Neural-network predictions for possibly hypothetical materials (not calculations):

crystal; space group; functional; wavenumber ν̃ of the most intense IR line [1/cm]
hexagonal SrAlS₃; P6₃mc; ML-r2SCAN+U; 372